The numbers that follow are not calculations or measurements: all are machine-learned estimates of what the specified method would give. Some random noise has been added.

Checked the ML-r2SCAN segregation energy for the S_i defect at an interface site in the Au/Ge(001) stack (remark: an idealized interface) and got -1.26 eV.
Within ML-HSE06, the capture energy (drop in energy on adding one neutral interstitial to the neutral cluster) for the complex formed when interstitial Pt joins a vacancy with one Te on neighbouring lattice sites in Si-I comes to 4.5 eV.
Q: What is the ML-HSE06 binding energy for neutral pair from neutral constituents (positive if bound) for the vacancy-palladium pair (Vac_Ga–Pd_i) in wurtzite GaN (#186)? A: 7.30 eV.
Result for the complex formed by an O vacancy defect and an Ag dopant on an Al site (Vac_O–Ag_Al) in alpha-alumina (R-3c, No. 167), ML-HSE06 level, association energy (neutral pair from neutral constituents, > 0 is attractive): 7.1 eV.
ML-r2SCAN predicts the segregation energy per dopant atom for interstitial Ru sitting between the TiCu₂Al film and the Si(110) surface (remark: an idealized interface) to be about -2.39 eV.
With exchange and correlation described by ML-r²SCAN+rVV10, the relaxed separation work for Au(111) on Pt-terminated PtCoO₂(0001) with 1.3e15 H atoms per square centimetre trapped beneath the film (remark: this method has passed no lab check, and failed one on pairs that react) is about 0.7 J m-2.
ML-HSE06 predicts the binding energy (neutral pair from neutral constituents, > 0 is attractive) for chromium on a lattice site next to silver in an interstitial position in diamond-cubic germanium (Fd-3m, No. 227) to be about 1.3 eV.
For a native Al interstitial paired with a W interstitial in alpha-Al2O3 (R-3c, no. 167), we find the ML-HSE06 binding energy E_b (neutral defects, positive = bound) to be -0.7 eV.
The segregation energy for the WGe₂/Si(001) heterointerface hosting a single Cr interstitial (remark: an idealized interface), according to ML-r2SCAN, is -2.22 eV.
In the case of Ta on Si's site next to interstitial Fe in zinc-blende SiGe (F-43m, an ordered alloy), the binding energy for neutral pair from neutral constituents (energy released on pairing) from ML-HSE06 is about 2.08 eV.
